## Pd6AuSc2 (space group Fmmm)
ML-DFT-r2SCAN results
formation energy: -0.76 eV/atom